Machine-learning estimates, not calculations

- hexagonal Ti(10-10)/trigonal Ti3O(0001) junction: surrogate r²SCAN+rVV10 work of separation 4.3 J/m2
- cubic TbZn(111)/cubic CuI(110) junction: surrogate r²SCAN+rVV10 (remark: this method failed a lab check: work of separation) work of separation 1.8 J/m2
- tetragonal MoSi2(101)/rhombohedral SrUO4(01-12) junction: surrogate r²SCAN+rVV10 (remark: this method failed a lab check: work of separation) work of separation 1.7 J/m2
- tetragonal Ni2B(101)/tetragonal Ga2Te5(100) junction: surrogate r²SCAN+rVV10 (remark: this method failed a lab check: work of separation) work of separation 1.8 J/m2
- cubic TmAu(110)/tetragonal ZrS(001) junction: surrogate r²SCAN+rVV10 work of separation 1.4 J/m2
- orthorhombic NiB(010)/tetragonal AgAlSe2(101) junction: surrogate r²SCAN+rVV10 (remark: this method failed a lab check: work of separation) work of separation 1.3 J/m2
- hexagonal Ti(0001)/cubic ScAl3(111) junction: surrogate r²SCAN+rVV10 work of separation 3.8 J/m2
- P-3m1 Sb2Te(0001) on I4/mmm Dy2O2Te(102): surrogate r²SCAN+rVV10 (remark: this method failed a lab check: work of separation) work of separation 0.3 J/m2
- cubic Al(110)/monoclinic InNbO4(010) junction: surrogate r²SCAN+rVV10 (remark: this method failed a lab check: work of separation) work of separation 1.7 J/m2
- AgMg(110) deposited on OsB2(210): surrogate r²SCAN+rVV10 (remark: this method has passed no lab check, and failed one on pairs that react) work of separation 2.4 J/m2
- P63mc GaN(11-20) on Fm-3m Na2O(110): surrogate r²SCAN+rVV10 work of separation 1.1 J/m2
- cubic YIr2(111)/monoclinic Pd7Se2(100) junction: surrogate r²SCAN+rVV10 work of separation 3.9 J/m2
- Pm-3m BaZrO3(100) on P4/nmm LaOCl(001): surrogate r²SCAN+rVV10 work of separation 0.7 J/m2
- cubic ZrW2(110)/orthorhombic NbB(111) junction: surrogate r²SCAN+rVV10 work of separation 6 J/m2
- hexagonal Zr5Al3C(10-11)/cubic Al(100) junction: surrogate r²SCAN+rVV10 work of separation 2.9 J/m2
- tetragonal Zr2Ni(211)/InSe(0001) (P63/mmc) junction: surrogate r²SCAN+rVV10 (remark: this method failed a lab check: work of separation) work of separation 2.4 J/m2
- Fd-3m TiW(100) [bcc (100)] on P63/mmc AuSn(10-11): surrogate r²SCAN+rVV10 work of separation 3.4 J/m2
- P6/mmm TiB2(0001) on Pbcn CaNb2O6(010): surrogate r²SCAN+rVV10 (remark: this method failed a lab check: work of separation) work of separation 2.9 J/m2
- hexagonal Be(10-11)/cubic NbO(100) junction: surrogate r²SCAN+rVV10 work of separation 3.6 J/m2
- cubic Co(110)/monoclinic Ni3Sn4(100) junction: surrogate r²SCAN+rVV10 work of separation 3.4 J/m2
- P-6m2 MoP(0001) on P-3m1 Sb2Te(0001): surrogate r²SCAN+rVV10 work of separation 3 J/m2
- cubic MgCu2(111)/monoclinic Ta2O5(100) junction: surrogate r²SCAN+rVV10 (remark: this method failed a lab check: work of separation) work of separation 1.3 J/m2
- cubic Ir(110)/tetragonal NbTe4(100) junction: surrogate r²SCAN+rVV10 work of separation 2.1 J/m2
- hexagonal MoP(10-11)/orthorhombic PtSi(011) junction: surrogate r²SCAN+rVV10 work of separation 2.7 J/m2
- tetragonal Zr2Si(001)/cubic NaI(100) junction: surrogate r²SCAN+rVV10 (remark: this method failed a lab check: work of separation) work of separation 0.7 J/m2
- hexagonal CdSe(0001)A/rhombohedral Al2O3(0001) junction: surrogate r²SCAN+rVV10 work of separation 0.6 J/m2
- tetragonal WSi2(110)/hexagonal MnSb(10-11) junction: surrogate r²SCAN+rVV10 work of separation 2.5 J/m2
- orthorhombic BaZnOS(110)/InSe(0001) (P-6m2) junction: surrogate r²SCAN+rVV10 work of separation 0.4 J/m2
- orthorhombic BaAg2(011)/orthorhombic Ag3Sn(100) junction: surrogate r²SCAN+rVV10 work of separation 1.3 J/m2
- orthorhombic LaOS(110)/trigonal La2O2Se(0001) junction: surrogate r²SCAN+rVV10 work of separation 0.9 J/m2
- Mg(0001) deposited on MoB(112): surrogate r²SCAN+rVV10 (remark: this method has passed no lab check, and failed one on pairs that react) work of separation 2.4 J/m2
- tetragonal La2O2Te(102)/tetragonal ZnAl2Se4(001) junction: surrogate r²SCAN+rVV10 work of separation 1.2 J/m2